Learned estimates of DFT results.

With ML-HSE06, we obtain for BaCrP₂O₇ (P-1, #2) an electronic permittivity of 2.78.
With ML-r2SCAN+rVV10, we obtain for Ti₃TaN (C2/m, #12) a bulk modulus of 175 GPa.
With ML-r2SCAN+rVV10 with HSE06 band edges, we obtain for a cubic lithium bromide (100)/orthorhombic calcium zirconate (001) stack a valence offset (film less substrate) of 0.30 eV.
Calculations on the (100) surface of Ir2OI4 (P-1) with ML-r2SCAN+rVV10 yield a surface energy of 0.16 J/m².